These calculated values have been blurred a little, so none is exact.

For a B-for-Ge substitution complexed with a vacant Si site in zincblende SiGe (an ordered alloy), the transition level above valence band (0/-1) expected from approximate r²SCAN is about 0.79 eV.
According to approximate HSE06, the transition level above valence band (+3/0) for Al on Hf's site next to Sr on Hf's site in HfO2 (Pca21) (remark: the host may rearrange around Al_Hf–Sr_Hf(+3); the host may rearrange around Al_Hf–Sr_Hf(0)) equals about -0.03 eV.
For a vacancy complexed with interstitial O in silicon, the transition level above valence band (0/-1) expected from approximate r²SCAN is 0.43 eV.
The approximate HSE06 transition level above valence band (+7/+5) for a C-for-O substitution complexed with a Ge-for-Ga substitution in β-gallium(III) oxide (remark: the host may rearrange around C_O–Ge_Ga(+7); C_O–Ge_Ga(+7) may not be converged; C_O–Ge_Ga(+5) may not be converged; the host may rearrange around C_O–Ge_Ga(+5)) is 0.6 eV.
The entry for a Mg-for-In substitution complexed with a N-for-O substitution in bixbyite indium(III) oxide (Ia3̄, No. 206) records the approximate HSE06 transition level above valence band (+1/-1) as 2.86 eV.
Within the approximate HSE06 approximation, the transition level above valence band (+1/0) for a Sc-for-Hf substitution complexed with a vacant O site in polar orthorhombic hafnia (Pca2₁, No. 29) takes the value 3.43 eV.
Density functional theory with approximate r²SCAN puts the transition level above valence band (+1/0) for Mg on Al's site next to a vacancy of O in alpha-Al2O3 (R-3c) at 3.3 eV.
For a F-for-O substitution complexed with a Zn-for-Al substitution in α-aluminum oxide (R3̄c, No. 167), the approximate PBE0 transition level above valence band (0/-2) is about 7.6 eV.
The approximate r²SCAN transition level above valence band (0/-2) for a vacant O site complexed with a vacant O site in rutile germania (P4₂/mnm, No. 136) (remark: at or just beyond a band edge in HSE06) is about 2.80 eV.
The transition level above valence band (+1/0) that approximate HSE06 assigns to a Li-for-Ga substitution complexed with interstitial H in gallium nitride is about 0.02 eV.
For reference, the approximate r²SCAN transition level above valence band (+2/+1) for B on Si's site next to P on Si's site in HfSiO4 (I41/amd) is -1.07 eV.
We report the approximate HSE06 transition level above valence band (+1/0) for a B-for-Si substitution complexed with a vacant Ge site in zincblende SiGe (an ordered alloy) (remark: B_Si–v_Ge(+1) can rearrange into a lower defect; B_Si–v_Ge(0) can rearrange into a lower defect; at or just beyond a band edge in HSE06) as about -0.06 eV.
Within approximate PBE0, the transition level above valence band (0/-1) for Hf on Zr's site next to Ti on Zr's site in monoclinic ZrO2 (P21/c) comes to 4.07 eV.
Checked the approximate r²SCAN transition level above valence band (+2/+1) for a C-for-Al substitution complexed with a Cl-for-O substitution in sapphire (aluminum oxide) (remark: C_Al–Cl_O can rearrange into a lower defect) and got 2.9 eV.
With approximate PBE0, the transition level above valence band (+1/0) for a Hf-for-Zr substitution complexed with an Y-for-Zr substitution in monoclinic zirconium dioxide (P2₁/c, No. 14) is 0.42 eV.
The approximate r²SCAN result for the transition level above valence band (0/-1) of a substitutional Bi atom complexed with a substitutional C atom in silicon is 0.38 eV.
The approximate PBE0 number for the transition level above valence band (+2/+1) of a vacant Al site in sapphire (aluminum oxide) (remark: v_Al(+2) can rearrange into a lower defect; the host may rearrange around v_Al(+2); the host may rearrange around v_Al(+1); v_Al can rearrange into a lower defect) is about 1.40 eV.
For Hf on La's site next to Zr on La's site in hexagonal La2O3 (P-3m1), approximate HSE06 gives the transition level above valence band (+2/0) as about 4.15 eV.
